Machine-learning estimates, not calculations

According to ML-HSE06, the Al_Zr-P_Hf complex in Hf0.5Zr0.5O2 in hafnia's polar orthorhombic form, with Hf and Zr in alternate (001) planes has a binding energy in the neutral charge state of 4.08 eV.